# Learned estimates of DFT results (not calculations)

With ML-r²SCAN, we obtain for Li6Mg3ZnF14 in P21/m a v$_{m}$ of 4.1 km/s.
Calculations on TlBiS$_{2}$ (thallium bismuth sulfide) in R$\bar{3}$m, rhombohedral with ML-r2SCAN+rVV10 yield a v$_{m}$ of 2.0 km/s.
With ML-r²SCAN, we obtain for Y12NiRu2S11 in P3m1 a v$_{m}$ of 3.5 km/s.
Calculations on Bi7 La3 Pd2 in Cmmm, orthorhombic with ML-r2SCAN+rVV10 yield a v$_{m}$ of 1.6 km/s.
Calculations on Au1 Ga1 In1 Zr1 in Pm, monoclinic with ML-r²SCAN yield a v$_{m}$ of 2.4 km/s.
Calculations on Ga1 Mg14 Zn1 in P4/mmm, tetragonal with ML-r²SCAN yield a v$_{m}$ of 3.2 km/s.
Calculations on Ca6Ag8Au9 in I-42m with ML-r²SCAN yield a v$_{m}$ of 1.7 km/s.
Calculations on CaNH (calcium imide) in Pnma, orthorhombic with ML-r²SCAN yield a v$_{m}$ of 4.5 km/s.
Calculations on Au1 Pt1 Se2 in R$\bar{3}$m, rhombohedral with ML-r²SCAN yield a v$_{m}$ of 1.6 km/s.
With ML-r²SCAN, we obtain for Al3 Ca8 N8 in C2/m, monoclinic a v$_{m}$ of 4.8 km/s.
With ML-r²SCAN, we obtain for Ba1 Ca1 Pd4 Sn2 in P$\bar{6}$m2, hexagonal a v$_{m}$ of 2.1 km/s.
With ML-r²SCAN, we obtain for Ba1 Ga2 O1 Pd2 in P$\bar{1}$, triclinic a v$_{m}$ of 2.2 km/s.